Machine-learning estimates, not calculations

crystal, space group, system, functional, remark, result
quartz-type GeO2, -, B interstitial carrying total charge +1, ML-predicted r2SCAN, -, diffusion barrier 1.57 eV
monoclinic ZrO2, P21/c, Ag_Zr substitutional defect paired with one O atom in an interstitial position at nearest-neighbour distance, surrogate HSE06, shallow levels aren't counted, ε(-1/-2) referenced to the valence band edge 2.07 eV